Estimates, from a fitted model

For each compound: ML-estimated band gap [electron volts]; ML-estimated Debye temperature [K]; ML-estimated bulk modulus [GPa]
EuCu3Cr4O12: 0.45 602 215
GaAg1.69Cu0.06Sb5.75Se11: 0.97 172 32.7
Se2C (P63/mmc): 2.98 108 5.8
Tl2ZnGe2Se6 (I4/mcm): 1.72 163 24.8
Pt6S5Br2: 1.30 176 54
Er2B1.2Ga0.8Cl2O5: 5.74 345 89
BiSBr0.53Cl0.47: 1.85 156 28.9
Cu3As0.2P3.8H8N2O12F4: 3.08 348 33.8